Estimates, from a fitted model

ML-estimated Debye temperature [kelvin]
FeCrPdAs₂, 262
SnAg₂SrSe₄, 164
YbSiAgSO₃, 329
Ce0.1Y0.9, 213
Na₀.₉₆Te₀.₀₄Cu₁.₈₆P₂, 327
Bi₂Li₂YSe₂O₄, 256
Br₀.₂Mo₀.₈, 300
CrAs₂ (chromium diarsenide), 431
Pb0.3Sr0.7S, 257
Mn₃BIr, 441
Co₃Li₄F₁₀, 484
LaO₁₃, 242
Tl₄Ge₃S₅, 147
K0.99Pd0.01, 88.7
PbMgPr, 212
SrP₄Hg₆ (P6̄m2, hexagonal), 158